Surrogate-model predictions

Crystal  Method  Remark  Result
cubic LaPt₂(111)/tetragonal Hf₃Si₂(110) junction  ML-r2SCAN+rVV10  -  work of interfacial separation 3.58 J m⁻²
P63/mmc Tc(10-11) on I4/mcm CoSn2(110)  ML-r2SCAN+rVV10  -  work of interfacial separation 3.5 J m⁻²
I41/amd ThCl4(001) on I4/mmm Cs2HgO2(001)  ML-r2SCAN+rVV10  -  work of interfacial separation 0.27 J m⁻²
orthorhombic CaAg(111)/orthorhombic InS(100) junction  ML-r2SCAN+rVV10  this method failed a lab check: work of separation  work of interfacial separation 1.54 J m⁻²
hexagonal Nb₃Se₄(101̄0)/trigonal Co₂AlSi₂(0001) junction  ML-r2SCAN+rVV10  -  work of interfacial separation 1.6 J m⁻²
A15 Nb₃Au(111)/hexagonal CaAgP(101̄0) junction  ML-r2SCAN+rVV10  this method failed a lab check: work of separation  work of interfacial separation 2.97 J m⁻²
Tl(0001) on Si-ended RuSi(111) (caesium chloride structure)  ML-r2SCAN+rVV10  this method has passed no lab check, and failed one on pairs that react  work of separation (WoS) 1.34 J m⁻²
Ti(0001)/In₂O₃(112̄0) (corundum structure) interface  ML-r2SCAN+rVV10  this method failed a lab check: a work of adhesion's change between two substrates  work of separation (WoS) 5.47 J m⁻²
hexagonal Nb₃S₄(112̄0)/1T-PtTe₂(0001) junction  ML-r2SCAN+rVV10  -  work of interfacial separation 0.4 J m⁻²
cubic YPd₃(100)/cubic LaZn(100) junction  ML-r2SCAN+rVV10  -  work of interfacial separation 3.53 J m⁻²
P6422 TaSi2(10-11) on P63/mmc PtSn(10-11)  ML-r2SCAN+rVV10  -  work of interfacial separation 2.87 J m⁻²
antifluorite K₂Te(110)/tetragonal InGaAs₂(100) [zincblende (110)] junction  ML-r2SCAN+rVV10  -  work of interfacial separation 0.58 J m⁻²
cubic LiI(100)/hexagonal Sc₂O₂S(0001) junction  ML-r2SCAN+rVV10  -  work of interfacial separation 0.33 J m⁻²
bcc Cs(100)/cubic SrMg(100) junction  ML-r2SCAN+rVV10  -  work of interfacial separation 0.51 J m⁻²
rhombohedral PdCoO₂(011̄5)/cubic ScPt₃(100) junction  ML-r2SCAN+rVV10  -  work of interfacial separation 3.14 J m⁻²
hexagonal Be(0001)/cubic ScPtSb(110) junction  ML-r2SCAN+rVV10  this method failed a lab check: work of separation  work of interfacial separation 2.12 J m⁻²
Im-3 IrP3(110) on Pm-3m KMgH3(110)  ML-r2SCAN+rVV10  -  work of interfacial separation 1.89 J m⁻²
orthorhombic IrSi(101)/fcc Au(111) junction  ML-r2SCAN+rVV10  -  work of interfacial separation 2.51 J m⁻²
cubic TmAu(110)/cubic LiBr(100) junction  ML-r2SCAN+rVV10  this method failed a lab check: work of separation  work of interfacial separation 0.58 J m⁻²
fcc Pt(111)/fcc Co(110) junction  ML-r2SCAN+rVV10  -  work of interfacial separation 4.83 J m⁻²
cubic Laves phase YNi₂(100)/cubic CaTe(100) junction  ML-r2SCAN+rVV10  this method failed a lab check: work of separation  work of interfacial separation 1.12 J m⁻²
tetragonal SrHCl(001)/tetragonal ZnP₂(001) junction  ML-r2SCAN+rVV10  -  work of interfacial separation 0.19 J m⁻²
orthorhombic YGe(111)/hexagonal WSe₂(0001) junction  ML-r2SCAN+rVV10  this method failed a lab check: work of separation  work of interfacial separation 0.53 J m⁻²
antifluorite K₂S(111)/rhombohedral KNdTe₂(0001) junction  ML-r2SCAN+rVV10  -  work of interfacial separation 0.48 J m⁻²
monoclinic ZnWO₄(010)/orthorhombic Ag₂SiO₃(010) junction  ML-r2SCAN+rVV10  -  work of interfacial separation 0.82 J m⁻²
hexagonal Hf(101̄1)/cubic MgPd(110) junction  ML-r2SCAN+rVV10  -  work of interfacial separation 3.09 J m⁻²
Sc(0001)/YTaO₄(010) (M′-fergusonite type) interface  ML-r2SCAN+rVV10  this method failed a lab check: a work of adhesion's change between two substrates  work of separation (WoS) 1.7 J m⁻²
Ni(111)/TiSi(210) (FeB type) interface  ML-r2SCAN+rVV10  this method has passed no lab check, and failed one on pairs that react  work of separation (WoS) 4.01 J m⁻²
hexagonal Be(0001)/tetragonal MnO₂(101) junction  ML-r2SCAN+rVV10  this method failed a lab check: work of separation  work of interfacial separation 2.91 J m⁻²
orthorhombic Pd₃S(110)/cubic FeNi₃(100) junction  ML-r2SCAN+rVV10  -  work of interfacial separation 3.73 J m⁻²
P63/mmc Cd(0001) on Fd-3m YNi2(100)  ML-r2SCAN+rVV10  -  work of interfacial separation 2.17 J m⁻²
cubic Sr₃SnO(100)/α2-Ti₃Al(101̄0) junction  ML-r2SCAN+rVV10  -  work of interfacial separation 1.89 J m⁻²